Formula	Method	Remark	Effective workfunction Φ_eff [eV]
crystalline Pt3TiC4 on amorphous HfO2	ML-r2SCAN meta-GGA	a learned potential made the glass; this method failed a lab check	4.52
Mo3Si in contact with amorphous ZrO2, with 2 O/nm² at the interface	ML-r2SCAN meta-GGA	a learned potential made the glass; this method failed a lab check	4.19
crystalline PdNi in contact with amorphous ZrO2	ML-r2SCAN meta-GGA	a learned potential made the glass; this method failed a lab check	4.75
crystalline TaAlN2 in contact with amorphous HfO2, with 7 O/nm² at the interface	ML-r2SCAN meta-GGA	a learned potential made the glass; this method failed a lab check	4.38
Rh3Sn on amorphous ZrO2	ML-r2SCAN meta-GGA	a learned potential made the glass; this method failed a lab check	4.55
crystalline PdRe on amorphous Al2O3 with 7 O/nm² between them	ML-r2SCAN meta-GGA	a learned potential made the glass; this method failed a lab check	6.09
crystalline Cu3Ni in contact with amorphous Al2O3, with 2 O/nm² at the interface	ML-r2SCAN meta-GGA	a learned potential made the glass; this method failed a lab check	5.34
Ga3Ti in contact with amorphous Al2O3	ML-r2SCAN meta-GGA	a learned potential made the glass; this method failed a lab check	4.09
crystalline Zr3AlN4 in contact with amorphous Al2O3	ML-r2SCAN meta-GGA	a learned potential made the glass; this method failed a lab check	3.95
Zn3Mo on amorphous SiO2	ML-r2SCAN meta-GGA	a learned potential made the glass; this method failed a lab check	3.98
crystalline AlW on amorphous ZrO2 with 4.5 O/nm² between them	ML-r2SCAN meta-GGA	a learned potential made the glass; this method failed a lab check	3.83
Pt3Cr in contact with amorphous Al2O3	ML-r2SCAN meta-GGA	a learned potential made the glass; this method failed a lab check	5.07